# ML estimates for possibly hypothetical materials (not calculations)

[ML-r2SCAN with HSE06 band edges] CaGe2/InP(001) contact (remark: this method failed a lab check): n-SBH = 0.02 eV
[ML-DFT (r2SCAN)] CaAu5/β-Ga2O3(-201) contact: energy per unit interface area = -0.34 J/m^2
[ML-DFT (r2SCAN)] Ni2In3/GaAs(110) contact: energy per unit interface area = 0.93 J/m^2
[ML-DFT (r2SCAN)] monoclinic AgAl4Ga (No. 12): formation enthalpy = 0.06 eV/atom
[ML-DFT (r2SCAN)] rhombohedral Ca2ZrAl9(02-21) slab (No. 166): specific surface energy = 1.00 J/m^2
[ML-DFT (r2SCAN)] monoclinic Ta2Cr3B4 (No. 12): formation enthalpy = -0.51 eV/atom
[ML-r2SCAN+rVV10] rhombohedral CuAlO2(01-12)/Ta3N5(001) interface (remark: this method failed a lab check): work of interfacial separation = 1.34 J/m^2
[ML-DFT (r2SCAN)] triclinic GaAl7Te16O44 (No. 1): bulk modulus B = 54 GPa
[ML-DFT (PBEsol)] rhombohedral LiAl2ZnNi (No. 146): rigidity modulus = 60 GPa
[ML-r2SCAN+rVV10 with HSE06 band edges] P42/nmc Nb4O5(100) on Fm-3m LiCl(100) (remark: this method failed a lab check): n-SBH = 3.21 eV
[ML-DFT (r2SCAN)] Zr4Sc5Ti4Ge5Pd2 (P4/mmm): ħω_p = 2.11 eV
[ML-r2SCAN+rVV10] a-Al0.81Y0.19O1.5 (remark: a learned potential made the glass): elastic modulus = 140 GPa
[ML-HSE06 + spin-orbit coupling] GaP1−xSbx (x = 0.625)/InxGa1−xP (x = 0.3125) heterojunction, coherently strained to (001)-oriented GaAs (remark: this method failed a lab check): conduction-band offset (second layer minus the first layer) = -0.01 eV
[ML-r2SCAN+rVV10] rhombohedral Ge (No. 166), dilute Ti solute: ΔH_sol (elemental solute reference) = 0.75 eV
[ML-r2SCAN+rVV10 with HSE06 band edges] Pmc21 AlInN2(110) [wurtzite (10-10)] on Fm-3m Mg2Si(110): valence-band offset (film minus the substrate) = -1.96 eV
[ML-DFT (r2SCAN)] ScNiP (Pnma): intrinsic resistivity at 300 K = 57 μΩ·cm